# Neural-network predictions for possibly hypothetical materials (not first-principles results)

Task: estimate the ML-DFT-r2SCAN result for Ba$_{4}$Ti$_{2}$Sn$_{2}$SbPd$_{5}$ (space group P3m1).
Answer: reflectance at a wavelength of 450 nm 41.6 %

Task: estimate the ML-DFT-r2SCAN result for ScRu$_{3}$Pt$_{2}$ (space group P6/mmm).
Answer: reflectance at a wavelength of 450 nm 66.4 %

Task: estimate the ML-DFT-r2SCAN result for Ni$_{7}$PdBi$_{2}$Sb$_{2}$ (space group I4/mmm).
Answer: reflectance at a wavelength of 450 nm 55.6 %

Task: estimate the ML-DFT-r2SCAN result for Ba$_{2}$Ti$_{4}$In$_{3}$Al (space group P$\bar{4}$m2).
Answer: reflectance at a wavelength of 450 nm 48.1 %

Q: What does ML-r2SCAN+rVV10 give for Ag$_{5}$Te$_{2}$O$_{2}$ (space group C2/m)?
A: The reflectance at a wavelength of 450 nm is 30.4 %.

Task: estimate the ML-DFT-r2SCAN result for HfCuGaGe (space group P4/nmm).
Answer: reflectance at a wavelength of 450 nm 47.2 %

Q: What does ML-DFT-r2SCAN give for CaHf4Hg2O5 (space group I222)?
A: The reflectance at a wavelength of 450 nm is 36.8 %.

Q: What does ML-r2SCAN+rVV10 give for TaNbCTe$_{2}$ (space group P3m1)?
A: The reflectance at a wavelength of 450 nm is 43.2 %.

Task: estimate the ML-DFT-r2SCAN result for Ti16In15Ag3Pt2 (space group Pm).
Answer: reflectance at a wavelength of 450 nm 48.3 %

Task: estimate the ML-DFT-r2SCAN result for ZrRhPdGa (space group I$\bar{4}$m2).
Answer: reflectance at a wavelength of 450 nm 51.1 %

Q: What does ML-DFT-r2SCAN give for Rh$_{8}$Mg (space group I4/mmm)?
A: The reflectance at a wavelength of 450 nm is 72.5 %.

Task: estimate the ML-DFT-r2SCAN result for SrRh2GaZn (space group P4/nmm).
Answer: reflectance at a wavelength of 450 nm 55.3 %

Task: estimate the ML-DFT-r2SCAN result for HoMg$_{2}$GaC (space group Cmcm).
Answer: reflectance at a wavelength of 450 nm 48.1 %

Q: What does ML-DFT-r2SCAN give for Hf$_{3}$Mg$_{10}$Sc$_{6}$Al$_{3}$ (space group C2/m)?
A: The reflectance at a wavelength of 450 nm is 56.5 %.

Q: What does ML-DFT-r2SCAN give for SrSc$_{4}$Al$_{5}$ (space group P4/mmm)?
A: The reflectance at a wavelength of 450 nm is 55.6 %.

Q: What does ML-DFT-r2SCAN give for Zr$_{2}$Ir$_{4}$Zn$_{3}$ (space group C2/m)?
A: The reflectance at a wavelength of 450 nm is 49.3 %.